Machine-learning estimates, not calculations

V₂O₅(001)/Li₂PdO₂(001) interface; estimated r2SCAN+rVV10; separation work 0.76 J/m^2
Pbam Ti9Se2(100) on Fm-3m LaMg3(110); estimated r2SCAN+rVV10; separation work 2.34 J/m^2
Ba(110)/HfSi(210) interface; estimated r2SCAN+rVV10 (remark: this method has passed no lab check, and failed one on pairs that react); ideal work of separation (W_sep) 1.54 J/m^2
InGaAs₂(100) [zincblende (110)]/rhombohedral CuAlO₂(011̄2) interface; estimated r2SCAN+rVV10; separation work 0.77 J/m^2
NbSe₃(101̄)/hexagonal CdSe(112̄0) interface; estimated r2SCAN+rVV10 (remark: this method failed a lab check: work of separation); separation work 0.27 J/m^2
R-3m HgIn(01-12) on Fm-3m LiI(111); estimated r2SCAN+rVV10 (remark: this method failed a lab check: work of separation); separation work 0.38 J/m^2
MnSb(101̄0)/KLaO₂(101̄4) interface; estimated r2SCAN+rVV10 (remark: this method failed a lab check: work of separation); separation work 0.42 J/m^2
Ir₄Si₅(001)/MgS(100) interface; estimated r2SCAN+rVV10 (remark: this method failed a lab check: work of separation); separation work 0.81 J/m^2